Surrogate-model predictions

ML-r²SCAN+rVV10 run on AlNbO4 (001)/Ba2Bi2O5 (100) interface finished: work of separation per unit area = 0.74 J m⁻²
ML-r²SCAN+rVV10 run on NdN (100)/Ba2SnO4 (001) interface finished: work of separation per unit area = 0.76 J m⁻²
ML-r²SCAN+rVV10 run on CaZn2P2 (0001)/CaGeN2 (110) interface finished: work of separation per unit area = 1.18 J m⁻²
ML-r²SCAN+rVV10 run on hexagonal NbN (10-10)/Cs2Se3 (010) interface (remark: this method failed a lab check: work of separation) finished: work of separation per unit area = 0.48 J m⁻²